Surrogate-model predictions for known or invented materials.

Task: estimate the ML-r2SCAN+rVV10 with HSE06 band edges result for Sb₂Te(0001) (P3̄m1) on CaO(100) (Fm3̄m) (remark: this method failed a lab check).
Answer: Schottky barrier to the conduction band 4.04 eV

Task: estimate the ML-r2SCAN meta-GGA result for NiAlC [No. 155].
Answer: intrinsic resistivity at 300 K 32.1 uOhm cm

Task: estimate the ML-r2SCAN+rVV10 result for amorphous Sr50Bi45Sc5 oxynitride with 71% N (remark: a learned potential made the glass).
Answer: modulus of elasticity 37.0 GPa

Task: estimate the ML-r2SCAN with HSE06 band edges result for interstitial O in CaSi2O5 [Pnma] (remark: further charges may be stable).
Answer: donor level (+/0) above E_v 1.34 eV